All values below are estimates from a machine-learned model of what the named method would give, not calculations or measurements. Some random noise has been added.

Result for C on Te's site next to Mo on Zn's site in ZnTe (F-43m), ML-predicted DFT-HSE06 level, binding energy (positive if they attract) (between neutral defects): 3.5 eV.
The ML-predicted DFT-HSE06 binding energy (neutral pair from neutral constituents, positive means attraction) for Ge on Si's site next to interstitial Sc in 3C-SiC (F-43m) is 1.23 eV.
With exchange and correlation described by ML-predicted DFT-HSE06, the complex binding energy (positive if bound) for neutral defects for the complex formed by the carbon interstitial and iron at the gallium position (C_i–Fe_Ga) in GaN (gallium nitride) is 2.40 eV.
The binding energy Eb (positive = bound) for neutral defects obtained with ML-predicted DFT-HSE06 for a Hf interstitial neighboring substitutional Al on the Ca site in cubic calcium fluoride is 0.8 eV.
In ML-predicted DFT-HSE06, the binding energy E$_b$ (neutral pair from neutral constituents, energy released on pairing) associated with a complex of B at an interstitial site and Na at an interstitial site (B$_\text{i}$–Na$_\text{i}$) in sinoite (disilicon dinitride oxide) is 1.52 eV.
